Surrogate-model predictions for known or invented materials (not first-principles results).

formula & method & interfacial dipole [eV] \\
\hline
I-42d CuPN2(101) on P-4m2 AlInP2(100) [zincblende (110)] & ML-r2SCAN+rVV10 & 0.08 \\
Ni$_{2}$Si(101)/BeO(11$\bar{2}$0) junction & ML-r2SCAN+rVV10 & 1.03 \\
LaRu$_{2}$(110)/Sr$_{2}$PdO$_{3}$(001) junction & ML-r2SCAN+rVV10 & 1.06 \\
I4/m XeIF7(112) on Fm-3m PbTe(100) & ML-r2SCAN+rVV10 & 1.54 \\
LaInO$_{3}$(001)/GaSe(0001) [P6$_{3}$/mmc] junction & ML-r2SCAN+rVV10 & 0.20 \\
R-3c Ti2O3(0001) on R-3m Sr3P2O8(0001) & ML-r2SCAN+rVV10 & 2.92 \\
P63/mmc Ti(0001) on I4mm Pb2ZrTiO6(110) [perovskite (100)], fit 3 & ML-r2SCAN+rVV10 & 1.88 \\
Cmcm ZrSi(001) on Pbca HfO2(001) & ML-r2SCAN+rVV10 & -0.77 \\